amorphous 72.8HfO2-15.6Al2O3-11.6ZrO2 (mol%) was studied in ML-r2SCAN with HSE06's shift (remark: a learned potential made the glass; this method failed a lab check), where its estimated Tauc gap equals 5.49 eV. a-Hf0.44Zr0.3Al0.26O0.821N0.699 was studied in ML-r2SCAN with HSE06's shift (remark: a learned potential made the glass; this method failed a lab check), where its estimated Tauc gap equals 3.35 eV.